Machine-learning estimates for possibly hypothetical materials (not first-principles results)

ZnCa3O4 (space group P-43m), (100) surface by ML-r²SCAN -> occupied surface-state level above the bulk VBM 0.210 eV
NbI2Cl2 (space group Immm), hydrogen interstitial defect by ML-r²SCAN+rVV10 with HSE06 band edges (remark: further charges may be stable) -> transition level ε(+/0) measured down from the CBM 0.87 eV
Rb2In4O7 (space group P-31m) by ML-r²SCAN shifted to the HSE06 gap -> real part of the refractive index at 589 nm with the electric field perpendicular to c 1.96
Ba2Pd3O8 (space group R-3m) by ML-r²SCAN -> polaron effective mass mp* (holes) 3.7 m0
MgCo4Ni3 (space group R-3m) by ML-r²SCAN -> bulk/shear modulus ratio 2.15
CuGeSe (space group R-3m) by ML-r²SCAN+rVV10 and r²SCAN -> absolute infrared intensity of the most intense band 112 km/mol
zirconyl oxalate (ZrO(C2O4)) (space group P-1), vanadium-for-zirconium substitution, growth conditions giving the lowest defect formation energy by ML-r²SCAN+rVV10 with HSE06 band edges (remark: further charges may be stable) -> ΔEf(q = 0) with the Fermi energy at the VBM 1.23 eV
film of tetragonal KAlF4(102) on cubic GaN(110) by ML-r²SCAN+rVV10 with HSE06 band edges -> conduction band offset of the film with respect to the substrate 2.24 eV
Ca6N3Br2Cl (space group P-3m1) by ML-r²SCAN -> hole effective mass along the c axis 28.2 m0
Tl6B24H24ICl (space group R-3m) by ML-r²SCAN -> C12 11 GPa
ZnCr2TiO6 (space group R3) by ML-r²SCAN+U shifted to the HSE06 gap -> direct absorption coefficient at 589 nm 0.0 per μm
CsTlSO3 (space group P-3m1) by ML-r²SCAN shifted to the HSE06 gap -> Δn(589 nm) 0.034